Source of all values: a machine-learned model estimating the named method's output, not calculations or measurements. Some random noise has been added.

Based on ML-estimated HSE06 hybrid DFT, the binding energy (positive if they attract) (between neutral defects) for the complex formed by zirconium at an interstitial site and titanium at an interstitial site (Zr_i–Ti_i) in zircon-type HfO4Si is estimated at 0.13 eV.
The short answer is that the ML-estimated r2SCAN meta-GGA relaxed interfacial work of separation for the palladium(001)-on-W-terminated ditungsten boride (001) interface carrying 9.7 P atoms per square nanometre (remark: not checked against measurements) is 2.7 J/m^2.
The ML-estimated HSE06 hybrid DFT functional places the pairing energy for neutral pair from neutral constituents (positive if bound) for the Cr–Pd complex (Cr_Hf–Pdᵢ) in ferroelectric orthorhombic HfO₂ at about 5.0 eV.
At the ML-estimated r2SCAN+rVV10 level, the relaxed work of separation for Sn-terminated zirconium tin carbide (0001) covered first with B impurities at 6.3e14 cm⁻² and then with Al3Sc(111) (remark: this method has passed no lab check, and failed one on pairs that react) is 1.45 J/m^2.
Here the relaxed adhesion energy (work per area to split the interface, minimized over which surface keeps the impurity) for the potassium(110)/lanthanum hexaboride (111) stack with 6.7e14 atoms/cm² of Cl between the layers (remark: this method has passed no lab check, and failed one on pairs that react) is given by ML-estimated r2SCAN+rVV10 as 0.7 J/m^2.
For the binding energy Eb (neutral defects, positive = bound) of a vacancy of O next to P on Hf's site in HfO2 (Pca21), ML-estimated HSE06 hybrid DFT yields about 1.2 eV.
Our ML-estimated r2SCAN meta-GGA estimate of the work of separation for the copper(111)-on-magnesium diboride (10-11) interface carrying H at an areal density of 11.9 nm^-2 (remark: not checked against measurements) is 0.6 J/m^2.
Note that the ML-estimated r2SCAN meta-GGA dopant segregation energy (positive if the dopant prefers the semiconductor interior to every interface site) for one Na atom in an interstitial position at the interface between a-La0.9Ga0.1O1.5 and SiGe(100) (remark: an idealized interface; a learned potential made the glass) is -3.4 eV.
[ML-estimated r2SCAN meta-GGA] The dopant segregation energy (positive if the dopant prefers the semiconductor interior to every interface site) for Ru at an interstitial site at the junction of tungsten digermanide and silicon(100) (remark: an idealized interface) is -1.5 eV.
The ML-estimated r2SCAN+rVV10 value of the relaxed work of adhesion for the tin(100)/niobium nitride (001) interface with N at 12.4 atoms per nm² (remark: this method has passed no lab check, and failed one on pairs that react) is about 0.3 J/m^2.
Our ML-estimated HSE06 hybrid DFT estimate of the E_bind for neutral defects (energy cost of separating the pair) for a P atom occupying an Al lattice site paired with a Ta atom occupying an Al lattice site (P_Al–Ta_Al) in alpha-Al₂O₃ is 2.5 eV.
In this work, the sequential binding energy (energy with which the preformed neutral cluster holds one further neutral interstitial) for an extra Mn atom between lattice sites added to a vacancy decorated with four Mg on adjacent substitutional sites in elemental silicon at the ML-estimated HSE06 hybrid DFT level is about 2.10 eV.
The ML-estimated HSE06 hybrid DFT prediction for the complex binding energy for neutral defects (energy cost of separating the pair) of a pair made of Ta in an interstitial position and a N atom occupying an O lattice site (Ta_i–N_O) in beta-Ga2O3 is 3.6 eV.
The short answer is that the ML-estimated r2SCAN meta-GGA energy of segregation (dopant at the optimal interface site minus dopant in the semiconductor) for an extra Cu atom between lattice sites at the SiGe(100) face beneath a layer of Zr5Ge3 (remark: an idealized interface) is -2.1 eV.
What does ML-estimated r2SCAN meta-GGA give for the segregation energy per dopant atom of interstitial H at the junction of Au3Zn and silicon(111) (remark: an idealized interface)? -0.9 eV.
We consider one Zn atom in an interstitial position placed at the bismuth-on-silicon(111) interface (remark: an idealized interface), for which the ML-estimated r2SCAN meta-GGA interface segregation energy is -2.1 eV.
The ML-estimated HSE06 hybrid DFT data give the pair binding energy (neutral pair from neutral constituents, positive if bound) for Bi on Al's site next to Nb on Al's site in α-Al2O3 (R-3c) as 1.70 eV.
